Compound  Symmetry  Case  Functional  Result
Li₄GeSiO₆ (100) surface  Pmn2₁, no. 31  -  an ML model of the study of adsorption in HSE06+D4 (starting from r2SCAN's structures)  adsorption energy of chlorine from HSE06 with the D4 dispersion correction 0.90 eV
Sc₄NiIr₂Zn (10-11) surface  R-3m, no. 166  -  ML-RPBE  RPBE Ead(OH) -1.66 eV
Si₉B₈P₄Au₃ (001) surface  Amm2, no. 38  -  ML-RPBE  RPBE Ead(CO) -0.65 eV
Pt₂ZnMn (114) surface  P4/mmm, no. 123  -  ML-RPBE  RPBE Ead(OOH) 3.30 eV
NbRhIr₂ (001) surface  P4/mmm, no. 123  -  ML-DFT-r2SCAN  O adsorption energy (r2SCAN) -0.91 eV
Mg₂InGa₄ (100) surface  Imm2, no. 44  -  an ML model of the study of adsorption in HSE06 (starting from r2SCAN's structures)  DFT-HSE06 adsorption energy of atomic nitrogen 0.05 eV
SnGe2O2  I4/mmm  (103) surface  ML-RPBE  ΔE_H (RPBE) 0.10 eV
Ba₄RhPd₃ (01-11) surface  P-3m1, no. 164  -  an ML model of the study of adsorption in HSE06+D4 (starting from r2SCAN's structures)  adsorption energy of sulfur from HSE06 with the D4 dispersion correction -2.85 eV
LaIrCuZn (10-14) surface  R3m, no. 160  -  ML-DFT-r2SCAN  ΔE_CO* (r2SCAN) -2.13 eV
ZnGeSb₂ (10-1) surface  P2₁/m, no. 11  -  an ML model of the study of adsorption in HSE06+D4 (starting from r2SCAN's structures)  adsorption energy of sulfur from HSE06 with the D4 dispersion correction -0.32 eV
Zn3Cu4P24Pd2  Pbcn  (210) surface  ML-RPBE  ΔE_H (RPBE) -0.36 eV
CaWSi₂ (210) surface  Pnma, no. 62  -  ML-RPBE  ΔE_H (RPBE) -0.60 eV